Approximate values from a learned model for possibly hypothetical materials:

crystal	method	remark	Schottky barrier Φ$_{n}$ [eV]
RuB$_{2}$ on top of AlGaN$_{2}$(000$\bar{1}$)	ML-r2SCAN with HSE06 band edges	this method failed a lab check	1.23
NiAs$_{2}$ on top of Ge(110)	ML-r2SCAN with HSE06 band edges	this method failed a lab check	0.59
NbPtSi on top of 4H-SiC(000$\bar{1}$)	ML-r2SCAN with HSE06 band edges	this method failed a lab check	1.11
Mg2Cu on SiGe(001)	ML-r2SCAN with HSE06 band edges	this method failed a lab check	0.55
ZrB$_{2}$ on top of Ge(110)	ML-r2SCAN with HSE06 band edges	this method failed a lab check	0.47
HfIr$_{3}$ on top of InP(110)	ML-r2SCAN with HSE06 band edges	this method failed a lab check	0.33
Ta$_{5}$B$_{6}$ on top of 6H-SiC(000$\bar{1}$)	ML-r2SCAN with HSE06 band edges	this method failed a lab check	0.85
V$_{2}$C on top of 6H-SiC(0001)	ML-r2SCAN with HSE06 band edges	this method failed a lab check	1.00
Pd$_{5}$B$_{2}$ on top of N-terminated diamond(001)	ML-r2SCAN with HSE06 band edges	this method failed a lab check	3.22
Hf$_{3}$Si$_{2}$ on top of GaN(000$\bar{1}$)	ML-r2SCAN with HSE06 band edges	this method failed a lab check	0.76
Ho on top of InGaAs$_{2}$(110)	ML-r2SCAN with HSE06 band edges	this method failed a lab check; 4f levels left out	-0.16
Ti3Pt5 on In2AsP(001)	ML-r2SCAN with HSE06 band edges	this method failed a lab check	-0.01
ZrPd3 on ZnO(0001)	ML-r2SCAN with HSE06 band edges	this method failed a lab check	-0.57
TaSi$_{2}$ on top of ZnO(0001)	ML-r2SCAN with HSE06 band edges	this method failed a lab check	-0.73
YNi$_{3}$ on top of InAlAs$_{2}$(001)	ML-r2SCAN with HSE06 band edges	this method failed a lab check	0.20
V$_{2}$C on top of O-terminated diamond(111)	ML-r2SCAN with HSE06 band edges	this method failed a lab check	3.42